## LuBrCl6 (P-1)
ML-r2SCAN+rVV10 results
energy of cohesion: 3.1 eV/atom